Estimates for ideal, clean interfaces

Within ML-estimated r2SCAN+rVV10, Fm-3m ZrC(100) on Fm-3m SnTe(100) (remark: this method failed a lab check: work of separation) is found to have a work of separation of 0.95 J/m2. Within ML-estimated r2SCAN+rVV10, a Fe$_4$N (100)/Mo (100) junction is found to have a work of separation of 5.37 J/m2. a ScPt (111)/BaMoO$_4$ (001) junction was studied in ML-estimated r2SCAN+rVV10 (remark: this method failed a lab check: work of separation), where its work of separation equals 1.36 J/m2. a SrPd$_2$ (100)/NaYS$_2$ (10$\bar{1}$4) junction was studied in ML-estimated r2SCAN+rVV10 (remark: this method failed a lab check: work of separation), where its work of separation equals 1.12 J/m2. Within ML-estimated r2SCAN+rVV10, P21/c MoO2(100) on Fddd RuGa2(001) (remark: this method failed a lab check: work of separation) is found to have a work of separation of 1.69 J/m2. an YSi (010)/Cu$_2$GeTe$_3$ (010) junction was studied in ML-estimated r2SCAN+rVV10, where its work of separation equals 1.3 J/m2. Within ML-estimated r2SCAN+rVV10, a cubic La (100)/TaN (10$\bar{1}$0) [P$\bar{6}$2m] junction is found to have a work of separation of 3.64 J/m2. a NbSi$_2$ (10$\bar{1}$0)/BAsO$_4$ (100) junction was studied in ML-estimated r2SCAN+rVV10 (remark: this method failed a lab check: work of separation), where its work of separation equals 1.86 J/m2. Within ML-estimated r2SCAN+rVV10, a ZrTe$_2$ (0001)/TiO$_2$ (101) [P4$_2$/mnm] junction (remark: this method failed a lab check: work of separation) is found to have a work of separation of 0.28 J/m2. Within ML-estimated r2SCAN+rVV10, a Nb$_5$Si$_3$ (100)/LuPd (110) junction is found to have a work of separation of 2.95 J/m2. Immm Ti3B4(001) on Pnma IrSi(101) was studied in ML-estimated r2SCAN+rVV10, where its work of separation equals 3.85 J/m2. an YH$_2$ (111)/HfGe$_2$ (010) junction was studied in ML-estimated r2SCAN+rVV10, where its work of separation equals 2.24 J/m2.